Crystal  Symmetry  System  Functional  Result
Fe13P2  #2  (10-2) slab  ML-r2SCAN  adsorption energy of N by r2SCAN -1.19 eV
lithium nickel oxide (LiNiO2)  #166  (01-12) slab  ML-r2SCAN  adsorption energy of F by r2SCAN 0.62 eV
SrPtCd  #62  (101) slab  an ML model of the study of adsorption in HSE06+D4 (starting from r²SCAN's structures)  adsorption energy of H by HSE06+D4 -0.43 eV
C10H14GeN6O4  Cc  (310) surface  ML-BEEF-vdW, on RPBE's structures  adsorption energy of O by BEEF-vdW 1.91 eV
zinc metavanadate (ZnV2O6)  #12  (021) slab  an ML model of the study of adsorption in HSE06 (starting from r²SCAN's structures)  adsorption energy of S by HSE06 1.33 eV
InGaSb2S6  Aea2  (100) surface  ML-r2SCAN  adsorption energy of O by r2SCAN 1.76 eV
Zn7Ru6B8  P6/m  (12-31) surface  ML-BEEF-vdW, on RPBE's structures  adsorption energy of H by BEEF-vdW -0.50 eV
Rh5Ga2Si  #65  (221) slab  an ML model of the study of adsorption in HSE06+D4 (starting from r²SCAN's structures)  adsorption energy of S by HSE06+D4 -2.08 eV
Ag6AuSn  Pmm2  (121) surface  ML-RPBE  adsorption energy of H by RPBE 0.23 eV
LiPdSnSe  #160  (0001) slab  ML-BEEF-vdW, on RPBE's structures  adsorption energy of COOH by BEEF-vdW -0.47 eV
Cd2Si2SbAs3  P2221  (201) surface  an ML model of the study of adsorption in HSE06 (starting from r²SCAN's structures)  adsorption energy of CO by HSE06 -0.40 eV
V5Sn3  #193  (0001) slab  an ML model of the study of adsorption in HSE06 (starting from r²SCAN's structures)  adsorption energy of S by HSE06 -2.91 eV
La2Ru3Ir  #166  (01-15) slab  an ML model of the study of adsorption in HSE06+D4 (starting from r²SCAN's structures)  adsorption energy of S by HSE06+D4 -3.44 eV
Ca2C3  C2/m  (20-1) surface  an ML model of the study of adsorption in HSE06+D4 (starting from r²SCAN+rVV10's structures)  adsorption energy of CO by HSE06+D4 -0.91 eV
strontium metasilicate (SrSiO3)  #62  (010) slab  an ML model of the study of adsorption in HSE06 (starting from r²SCAN's structures)  adsorption energy of CO by HSE06 -0.21 eV
Ra2PbO4  I4/mmm  (001) surface  ML-RPBE  adsorption energy of O by RPBE 2.90 eV
BeZnCdHgGe4Sb8  P-1  (100) surface  ML-RPBE  adsorption energy of CO by RPBE -0.35 eV
ScNi4P2  Cmmm  (010) surface  an ML model of the study of adsorption in HSE06+D4 (starting from r²SCAN's structures)  adsorption energy of CO by HSE06+D4 -1.42 eV
BaPt  #166  (01-18) slab  ML-RPBE  adsorption energy of OH by RPBE -1.26 eV
La6Mn5Ge2B2O22  #62  (110) slab  ML-RPBE  adsorption energy of H by RPBE -0.69 eV
Mg7In3Si  P-6m2  (10-17) surface  an ML model of the study of adsorption in HSE06 (starting from r²SCAN+rVV10's structures)  adsorption energy of H by HSE06 -0.24 eV
Ta3Ni  #223  (100) slab  ML-RPBE  adsorption energy of CO by RPBE -2.33 eV
NbIr2Zn  P4/mmm  (001) surface  an ML model of the study of adsorption in HSE06+D4 (starting from r²SCAN's structures)  adsorption energy of H by HSE06+D4 -0.67 eV
HfScTa3S8  #194  (21-30) slab  ML-RPBE  adsorption energy of CH3 by RPBE 0.17 eV
PtSnS3  #160  (11-20) slab  ML-r2SCAN  adsorption energy of H by r2SCAN -0.44 eV
Y3HfIr4  #123  (113) slab  ML-RPBE  adsorption energy of CO by RPBE -2.05 eV
GaZr31N32  Pm-3m  (110) surface  ML-r2SCAN  adsorption energy of N by r2SCAN -0.46 eV
Fe2Pt3  #2  (100) slab  ML-RPBE  adsorption energy of H by RPBE -0.31 eV
Sc7As2S2  #44  (010) slab  an ML model of the study of adsorption in HSE06 (starting from r²SCAN's structures)  adsorption energy of CO by HSE06 -3.26 eV
NaAg3O4  #47  (011) slab  ML-r2SCAN  adsorption energy of OOH by r2SCAN 4.01 eV
Sr6AlIn3Rh3Pb3  #31  (010) slab  ML-RPBE  adsorption energy of OH by RPBE -1.55 eV
HfRh3B  #221  (111) slab  ML-RPBE  adsorption energy of S by RPBE -2.10 eV